{"formula": "O7Sr3Ti2", "sg": "I4/mmm", "xc": "ML-r²SCAN shifted to the HSE06 gap", "refractive index at 589 nm (across c)": 2.18}